hexagonal Zr<sub>2</sub>CSb in P6<sub>3</sub>/mmc by ML-r²SCAN → elastic shear modulus 59 GPa
melt-quenched amorphous Ti<sub>0.38</sub>Pb<sub>0.32</sub>Ge<sub>0.3</sub>O<sub>1.68</sub> by ML-r²SCAN+rVV10 (remark: a learned potential made the glass) → ρ 5.60 g/cm^3
amorphous Sn78Se13Zn9 oxide by ML-r²SCAN+rVV10 (remark: a learned potential made the glass) → elastic modulus 113 GPa
CuHfF6 in I4/mmm, (110) surface by ML-r²SCAN → surface energy σ 0.41 J m⁻²
cubic ordered CdSe<sub>0.75</sub>S<sub>0.25</sub> in P-43m, S<sub>i</sub> diffusion, path: the easiest by ML-r²SCAN on a learned potential's paths → diffusion energy barrier 0.53 eV
(101)-oriented orthorhombic Mg<sub>5</sub>Rh<sub>6</sub>Si surface in Immm by ML-r²SCAN → surface energy σ 1.94 J m⁻²
bilayer GaGeTe3 by ML-r²SCAN+rVV10 (remark: this method failed a lab check) → interfacial work of separation 0.274 J m⁻²
Cu(100)/InVO<sub>4</sub>(001) by ML-r²SCAN+rVV10 with HSE06 band edges (remark: this method failed a lab check) → n-type barrier height 1.46 eV
InBi(001)/VFeSb(100) by ML-r²SCAN+rVV10 with HSE06 band edges (remark: this method failed a lab check) → n-type barrier height 0.65 eV
monoclinic InScO<sub>4</sub> in C2/c by ML-r²SCAN (remark: without LO-TO splitting) → top zone-centre optical mode 842 cm^-1
trigonal KAm<sub>2</sub>Br<sub>6</sub> in P-31m by ML-HSE → predicted bandgap energy 0.04 eV
melt-quenched amorphous Ba<sub>0.92</sub>Al<sub>0.08</sub>O<sub>1.04</sub> by ML-r²SCAN+rVV10 (remark: a learned potential made the glass) → ρ 5.42 g/cm^3
Mg4BAsSe4 in P63mc by ML-r²SCAN+rVV10 → effective mass of holes 1.09 mₑ
monoclinic Ba<sub>10</sub>CuZn<sub>4</sub>W<sub>5</sub>O<sub>30</sub> in C2/m by ML-HSE → predicted bandgap energy 3.37 eV
(211)-oriented cubic Pd<sub>2</sub>MnGa surface in Fm-3m by ML-r²SCAN → electron work function 4.31 eV
amorphous Zr79Cr21 oxynitride with 38% N by ML-r²SCAN+rVV10 (remark: a learned potential made the glass) → elastic modulus 144 GPa
film of BiOI(001) on CuMnAs(100) by ML-r²SCAN+rVV10 (remark: this method failed a lab check) → separation work 0.42 J m⁻²
NaAg3O4 in Pmmm by ML-r²SCAN → Drude plasma frequency 3.31 eV
monolayer HfS2 on Cu3Au(111) by ML-r²SCAN+rVV10 with HSE06 band edges (remark: this method failed a lab check) → n-type barrier height 0.27 eV
Mg<sub>2</sub>GeO<sub>4</sub>(111) deposited on PtS<sub>2</sub>(0001) by ML-r²SCAN+rVV10 with HSE06 band edges → band offset VBM(Mg<sub>2</sub>GeO<sub>4</sub>) − VBM(PtS<sub>2</sub>) -2.51 eV
CoInPb in Pnma, (001) surface by ML-r²SCAN → electron work function 3.98 eV
CrSi on AlN(0001) by ML-r²SCAN with HSE06 band edges (remark: this method failed a lab check) → n-type barrier height 2.52 eV
NaBr(100) deposited on ZnCr<sub>2</sub>O<sub>4</sub>(100) by ML-r²SCAN+rVV10 with HSE06 band edges → band offset VBM(NaBr) − VBM(ZnCr<sub>2</sub>O<sub>4</sub>) -0.49 eV
film of ScPd<sub>3</sub>(100) on YScO<sub>3</sub>(001) by ML-r²SCAN+rVV10 (remark: this method failed a lab check) → separation work 2.16 J m⁻²
Ti3V3SnGeI6 in I4132 by ML-r²SCAN+rVV10 → predicted bandgap energy 0.08 eV
Mn4As3 in C2/m by ML-r²SCAN → predicted bandgap energy 0.00 eV
film of LaRh<sub>2</sub>(110) on SrPd<sub>2</sub>(100) by ML-r²SCAN+rVV10 (remark: this method failed a lab check) → separation work 2.87 J m⁻²
a-B<sub>30</sub>Cu<sub>17</sub>Fe<sub>8</sub>W<sub>45</sub> by ML-r²SCAN (remark: a learned potential made the glass) → ρ 14.14 g/cm^3
monoclinic Li<sub>2</sub>MnSnSe<sub>4</sub> in Pc by ML-GW (G₀W₀@r²SCAN) → predicted bandgap energy 2.85 eV
amorphous As27Se23Te50 by ML-r²SCAN+rVV10 (remark: a learned potential made the glass) → ρ 5.19 g/cm^3
TaV<sub>2</sub>/Ge(001) metal-semiconductor junction by ML-r²SCAN → specific interfacial energy 0.37 J m⁻²
Pd2B on O-terminated diamond(001) by ML-r²SCAN → specific interfacial energy -1.23 J m⁻²